Machine-learned estimates follow: all values approximate what the named method would give, and none is a calculation or measurement. Some random noise has been added.

The ML-r2SCAN value of the relaxed work of separation for Co(0001) bonded to tetragonal zirconia-type ZrO2(101) with F at a coverage of 0.22 ML in between (remark: not checked against measurements) is 1.33 J/m².
System: Cu(001) in contact with W2C(111) (ζ-Fe2N structure) across an interface containing C impurities at 6.1e14 cm⁻² (remark: not checked against measurements); functional: ML-r2SCAN; work of separation (relaxed, with the impurity staying on whichever surface gives the lower energy): 2.39 J/m².
The table lists the ML-r2SCAN+rVV10 relaxed work of separation for the Ru(0001)-on-B-ended aluminium diboride-type ZrB2(0001) interface carrying 2.6 atoms of B per square nanometre (remark: this method has passed no lab check, and failed one on pairs that react) as about 4.8 J/m2.
Method: ML-r2SCAN; property: interfacial work of separation (both surfaces relaxed, impurity retained by the one that binds it more strongly); structure: Co(0001) on WSi2(001) (molybdenum disilicide structure) with Ti at 6.5 atoms per nm² between them (remark: not checked against measurements); value: about 4.1 J/m2.
According to ML-r2SCAN, the relaxed separation work for an overlayer of Ag(111) on Mo-ended Mo2B(001) (CuAl2 structure) with 1/3 ML of N at the buried interface (remark: not checked against measurements) equals 1.5 J/m2.
Our ML-r2SCAN estimate of the relaxed film-substrate work of separation for the interface between RuAl(110) and β-gallia-type Al2O3(100) containing 3.1 atoms/nm² of Al (remark: not checked against measurements) is about 0.6 J/m².
Within the ML-r2SCAN approximation, the film-substrate work of separation (including relaxation, with the impurity remaining on the surface where it is more stable) for the CuZn(110)/Zr-ended Zr2SnC(0001) (211 MAX structure) interface with 13.3 B atoms per square nanometre (remark: not checked against measurements) takes the value 3.46 J/m².
For the Li(110)/wurtzite-type ZnO(10-10) junction incorporating 1.3e15 atoms/cm² of Mn (remark: not checked against measurements), ML-r2SCAN gives the relaxed work of adhesion as 1.4 J/m2.
Our ML-r2SCAN+rVV10 estimate of the separation energy per unit area (after relaxation, impurity kept on the side that minimizes the energy) for CuAu(101) bonded to Ru-ended RuSi(111) (caesium chloride structure) with P at an areal density of 6.8 nm^-2 in between (remark: this method has passed no lab check, and failed one on pairs that react) is 1.60 J/m2.
For the work of adhesion (energy per area to part the interface into relaxed surfaces, leaving the impurity where the energy is lower) of the Mo(110)/NbB(111) (CrB structure) interface with H at an areal density of 8.7 nm^-2 (remark: not checked against measurements), ML-r2SCAN yields 3.30 J/m².
For reference, the ML-r2SCAN+rVV10 relaxed adhesion energy (work per area to split the interface, minimized over which surface keeps the impurity) for the Ni(001)/Y2SiO5(-111) (X2 oxyorthosilicate structure) boundary decorated with 9.2 F atoms per square nanometre (remark: this method failed a lab check: a work of adhesion's change between two substrates) is 1.6 J/m2.
In ML-r2SCAN+rVV10, the relaxed separation energy per unit area associated with an overlayer of Ir(001) on TiN(001) (rock salt structure) with Mn at 10.0 atoms per nm² at the buried interface (remark: this method has passed no lab check, and failed one on pairs that react) is 4.3 J/m2.
ML-r2SCAN puts the work of adhesion (energy per area to part the interface into relaxed surfaces, leaving the impurity where the energy is lower) for a film of Pd(111) on X2 oxyorthosilicate-type Y2SiO5(001) with B impurities at 7.3e14 cm⁻² at the interface (remark: not checked against measurements) at 1.64 J/m².
For reference, the ML-r2SCAN work of separation for the Nb(110)/GaN(10-10) (wurtzite structure) interface with Mg at a dose of 1.1e15 cm^-2 (remark: not checked against measurements) is 1.7 J/m2.
In ML-r2SCAN, the separation energy per unit area (after relaxation, impurity kept on the side that minimizes the energy) associated with the Ag(111)/W2C(111) (ζ-Fe2N structure) boundary decorated with Cl at 0.92 monolayer coverage (remark: not checked against measurements) is 0.79 J/m².
Within the ML-r2SCAN+rVV10 approximation, the relaxed adhesion energy (work per area to split the interface, minimized over which surface keeps the impurity) for an overlayer of Pt(111) on ZrO2(001) (tetragonal zirconia structure) with 7.7 Si atoms per square nanometre at the buried interface (remark: this method failed a lab check: a work of adhesion's change between two substrates) takes the value 1.3 J/m2.
ML-r2SCAN+rVV10 relaxed film-substrate work of separation for Ni(111) in contact with corundum-type Ga2O3(0001) across an interface containing F at 9.3 atoms per nm² (remark: this method failed a lab check: a work of adhesion's change between two substrates): 0.6 J/m2.
The value we adopt for the ML-r2SCAN relaxed work of separation (impurity left on the energetically preferred surface) of a layer of Ce(001) on a substrate of TaSi2(10-11) (C40 structure) with an amount of B equivalent to 1.10 ML sandwiched between them (remark: not checked against measurements) is 2.69 J/m2.
